Crystal & Theory & Remark & Work of separation [J/m²] \\
\hline
Cmce CoGe2(110) on Fd-3m MgAl2O4(110) & ML-r2SCAN+rVV10 & this method failed a lab check & 1.27 \\
film of cubic KF(100) on orthorhombic CsS(010) & ML-r2SCAN+rVV10 & this method failed a lab check & 0.23 \\
film of tetragonal MnPt(110) on cubic RuAl(111) & ML-r2SCAN+rVV10 & this method failed a lab check & 4.33 \\
C2/c LaNbO4(22-1) on P63/mmc InGaO3(0001) & ML-r2SCAN+rVV10 & this method failed a lab check & 1.68 \\
Pnma MoGe2(001) on Imma NiFe2O4(011) [spinel (111)] & ML-r2SCAN+rVV10 & this method failed a lab check & 2.30 \\
film of hexagonal WN(0001) on rhombohedral MgB$_9$N(10$\bar{1}$1) & ML-r2SCAN+rVV10 & this method failed a lab check & 5.03 \\
film of cubic Cu(100) on tetragonal CuAlS$_2$(101) & ML-r2SCAN+rVV10 & this method failed a lab check & 1.37 \\
film of orthorhombic TiSi(110) on hexagonal MoTe$_2$(0001), fit 2 & ML-r2SCAN+rVV10 & this method failed a lab check & 0.66 \\
film of hexagonal MoTe$_2$(0001) on tetragonal ZnIn$_2$Se$_4$(100) & ML-r2SCAN+rVV10 & this method failed a lab check & 0.17 \\
P42/mnm RuO2(100) on Cc Cu2GeSe3(010) & ML-r2SCAN+rVV10 & this method failed a lab check & 1.07 \\
film of hexagonal InGaO$_3$(11$\bar{2}$0) on orthorhombic LaRhO$_3$(001) & ML-r2SCAN+rVV10 & this method failed a lab check & 2.03 \\
Ima2 Ca2Ga2O5(010) on P-6m2 InSe(0001) & ML-r2SCAN+rVV10 & this method failed a lab check & 0.31 \\
film of monoclinic Ni$_3$Sn$_4$(100) on tetragonal AgGaS$_2$(110) & ML-r2SCAN+rVV10 & this method failed a lab check & 1.60 \\
film of tetragonal In(101) on rhombohedral GeSb$_2$Te$_4$(0001) & ML-r2SCAN+rVV10 & this method failed a lab check & 0.46 \\
film of orthorhombic NiGe(001) on tetragonal ZnAl$_2$Se$_4$(001), fit 2 & ML-r2SCAN+rVV10 & this method failed a lab check & 1.01 \\
film of tetragonal Ba$_3$In$_2$O$_6$(001) on cubic ZrOS(110) & ML-r2SCAN+rVV10 & this method failed a lab check & 1.24 \\
film of cubic RuSi(100) on cubic Ca$_3$SnO(100) & ML-r2SCAN+rVV10 & this method failed a lab check & 1.99 \\
P-4m2 CdZnTe2(100) [zincblende (110)] on P6322 SrTa4O11(11-22) & ML-r2SCAN+rVV10 & this method failed a lab check & 0.54 \\
film of rhombohedral CaCN$_2$(01$\bar{1}$2) on tetragonal BaTiO$_3$(110) & ML-r2SCAN+rVV10 & this method failed a lab check & 1.10 \\
P63mc BeO(11-20) on R-3 NiTiO3(0001) & ML-r2SCAN+rVV10 & this method failed a lab check & 1.19 \\
film of cubic ScPt$_3$(100) on cubic Ca$_2$Nb$_2$O$_7$(110) & ML-r2SCAN+rVV10 & this method failed a lab check & 1.21 \\
film of cubic Cu$_3$NbSe$_4$(110) on tetragonal AgGaS$_2$(101) & ML-r2SCAN+rVV10 & this method failed a lab check & 0.73 \\
film of cubic Fe(110) on cubic Sr$_3$SnO(100) & ML-r2SCAN+rVV10 & this method failed a lab check & 1.99 \\
film of orthorhombic ZnSiN$_2$(100) on monoclinic As$_2$Te$_3$(001), fit 2 & ML-r2SCAN+rVV10 & this method failed a lab check & 0.75 \\
film of cubic GaP(110) on orthorhombic NiGe(001) & ML-r2SCAN+rVV10 & this method failed a lab check & 1.45 \\
Pnma lanthanum chromite (100) on an I4/m Ti$_4$O$_5$ (001) substrate & ML-r2SCAN+rVV10 & this method failed a lab check & 2.15 \\
film of hexagonal SrAgP(10$\bar{1}$0) on trigonal Mg$_3$Nb$_6$O$_{11}$(01$\bar{1}$2) & ML-r2SCAN+rVV10 & this method failed a lab check & 1.21 \\
film of monoclinic Bi$_2$O$_3$(010) on cubic NaH(100) & ML-r2SCAN+rVV10 & this method failed a lab check & 0.34 \\
film of cubic LiCl(100) on orthorhombic LiB$_3$O$_5$(210) & ML-r2SCAN+rVV10 & this method failed a lab check & 0.36 \\
film of orthorhombic Sr$_3$As$_4$(010) on tetragonal Cu$_2$CdSnS$_4$(001) & ML-r2SCAN+rVV10 & this method failed a lab check & 0.84 \\
film of hexagonal Cd(10$\bar{1}$0) on orthorhombic LiC(112) & ML-r2SCAN+rVV10 & this method failed a lab check & 0.49 \\
film of cubic K$_2$SnCl$_6$(100) on cubic BeS(100), fit 2 & ML-r2SCAN+rVV10 & this method failed a lab check & 0.36 \\